Within ML-HSE06, AsO2(PaO3) (space group P2, #3) is found to have a predicted E_gap of 4.78 eV.
Within ML-HSE06, Li2Ba2WO6 (space group R-3m, #166) is found to have a predicted E_gap of 4.30 eV.
Within ML-HSE06+D3, MgSiAs2 (space group I-42d, #122) is found to have a predicted E_gap of 1.77 eV.
Within ML-DD-RSH-CAM with spin-orbit coupling, Gd2NCl3 (space group Pbcn) is found to have a predicted E_gap of 5.74 eV.
Within ML-HSE06, Mg2(O2)F5 (space group Cmmm, #65) is found to have a predicted E_gap of 1.55 eV.
Sr6P2NBr3 (space group C2/m, #12) was studied in ML-HSE06, where its predicted E_gap equals 2.39 eV.
Within ML-HSE06, CsBa6B12H3O26 (space group Cm, #8) is found to have a predicted E_gap of 6.15 eV.
Within ML-HSE06, CaLaLiTe3 (space group P21/m, #11) is found to have a predicted E_gap of 1.55 eV.
Within ML-HSE06, Na3TaF8 (space group C2/c) is found to have a predicted E_gap of 7.37 eV.
SbAs3 (space group R3m, #160) was studied in ML-HSE06, where its predicted E_gap equals 0.00 eV.
Within ML-HSE06, Na2LiNbO4 (space group P2/c, #13) is found to have a predicted E_gap of 5.62 eV.
KAgIrF6 (space group C2, #5) was studied in ML-HSE06, where its predicted E_gap equals 1.92 eV.
Within ML-HSE06, EuPdO3 (space group R-3c, #167) is found to have a predicted E_gap of 0.00 eV.
Within ML-HSE06, Ac6GeTe5 (space group P-3m1, #164) is found to have a predicted E_gap of 0.00 eV.
K3Li6Zn5CuF21 (space group P-1) was studied in ML-HSE06, where its predicted E_gap equals 4.54 eV.
Within ML-HSE06, LiYZr5Br3N7 (space group C2/c, #15) is found to have a predicted E_gap of 2.52 eV.